# Predictions of a model fitted to DFT for known or invented materials (not first-principles results)

Task: estimate the ML-r²SCAN with HSE06 band edges result for a Li dopant on a Zn site in B3 ZnO (at the chemical potential limit most favorable to the defect) (remark: further charges may be stable).
Answer: ΔH_f (E_F = E_VBM + E_g/2) 0.83 eV

Q: What does ML-r²SCAN with HSE06 band edges give for a Li dopant on a Sr site in Sr3GeO5 [No. 130] (at the chemical potential limit most favorable to the defect) (remark: further charges may be stable)?
A: The ΔH_f (E_F = E_VBM + E_g/2) is 0.34 eV.